Machine-learning estimates, not calculations

Pnma SrY2O4(001) on P42/mnm GeO2(110) was studied in ML-estimated r2SCAN+rVV10, where its work of separation equals 1.18 J/m².
a Ba(110)/tetragonal zirconia-type ZrO2(001) stack was studied in ML-estimated r2SCAN+rVV10 (remark: this method failed a lab check: a work of adhesion's change between two substrates), where its work of separation equals 1.28 J/m².